Neural-network predictions for materials that may not exist (not calculations).

ML-r2SCAN with HSE06 band edges run on YB₁₂/BeTe(110) interface (remark: this method failed a lab check) finished: n-type SBH = 1.45 eV
ML-r2SCAN with HSE06 band edges run on TiAl₂/ZnO(0001) interface (remark: this method failed a lab check) finished: n-type SBH = -0.80 eV
ML-r2SCAN with HSE06 band edges run on TaB/AlAs(001) interface (remark: this method failed a lab check) finished: n-type SBH = 0.92 eV
ML-r2SCAN with HSE06 band edges run on NbC/GaN(000-1) interface (remark: this method failed a lab check) finished: n-type SBH = 0.95 eV